# ML estimates for known or invented materials (not simulated directly)

glassy Ti-Ta-Se (37 at.% Ta and 24 at.% Se, balance Ti) by ML-r2SCAN with HSE06's shift (remark: a learned potential made the glass; this method failed a lab check) → predicted Tauc optical gap 2.83 eV
amorphous Al76Si17Ti7 oxide by ML-r2SCAN with HSE06's shift (remark: a learned potential made the glass; this method failed a lab check) → predicted Tauc optical gap 4.36 eV
amorphous As33Ti25S42 by ML-r2SCAN with HSE06's shift (remark: a learned potential made the glass; this method failed a lab check) → predicted Tauc optical gap 1.61 eV
glassy Si-Hf-O (cation ratio Si:Hf = 80:20) by ML-r2SCAN with HSE06's shift (remark: a learned potential made the glass; this method failed a lab check) → predicted Tauc optical gap 6.43 eV
glassy hafnium zirconium bismuth oxide (Zr/(Hf+Zr+Bi) = 0.31, Bi/(Hf+Zr+Bi) = 0.16) by ML-r2SCAN with HSE06's shift (remark: a learned potential made the glass; this method failed a lab check) → predicted Tauc optical gap 4.34 eV
amorphous Al76La22Si2 oxide by ML-r2SCAN with HSE06's shift (remark: a learned potential made the glass; this method failed a lab check) → predicted Tauc optical gap 6.20 eV
glassy tungsten yttrium oxide (W$_{0.84}$Y$_{0.16}$O$_{2.76}$) by ML-r2SCAN with HSE06's shift (remark: a learned potential made the glass; this method failed a lab check) → predicted Tauc optical gap 4.15 eV
glassy Ge-Te-Se (32 at.% Te and 23 at.% Se, balance Ge) by ML-r2SCAN with HSE06's shift (remark: a learned potential made the glass; this method failed a lab check) → predicted Tauc optical gap 0.55 eV
amorphous La42Al40Ba18 oxide by ML-r2SCAN with HSE06's shift (remark: a learned potential made the glass; this method failed a lab check) → predicted Tauc optical gap 5.29 eV
glassy titanium yttrium oxide (Ti$_{0.82}$Y$_{0.18}$O$_{1.91}$) by ML-r2SCAN with HSE06's shift (remark: a learned potential made the glass; this method failed a lab check) → predicted Tauc optical gap 4.11 eV
glassy Te-Ge-Ag (32 at.% Ge and 4 at.% Ag, balance Te) by ML-r2SCAN with HSE06's shift (remark: a learned potential made the glass; this method failed a lab check) → predicted Tauc optical gap 0.36 eV
glassy boron silicon zinc oxide (Si/(B+Si+Zn) = 0.34, Zn/(B+Si+Zn) = 0.26) by ML-r2SCAN with HSE06's shift (remark: a learned potential made the glass; this method failed a lab check) → predicted Tauc optical gap 5.18 eV
glassy Se-Te-Ge-Sb (29 at.% Te, 13 at.% Ge and 8 at.% Sb, balance Se) by ML-r2SCAN with HSE06's shift (remark: a learned potential made the glass; this method failed a lab check) → predicted Tauc optical gap 1.07 eV
glassy Sb-Se-S-Te (34 at.% Se, 14 at.% S and 12 at.% Te, balance Sb) by ML-r2SCAN with HSE06's shift (remark: a learned potential made the glass; this method failed a lab check) → predicted Tauc optical gap 1.21 eV
glassy Te-Ge-Se (19 at.% Ge and 11 at.% Se, balance Te) by ML-r2SCAN with HSE06's shift (remark: a learned potential made the glass; this method failed a lab check) → predicted Tauc optical gap 0.69 eV
glassy scandium phosphorus oxide (P/(Sc+P) = 0.45) by ML-r2SCAN with HSE06's shift (remark: a learned potential made the glass; this method failed a lab check) → predicted Tauc optical gap 6.06 eV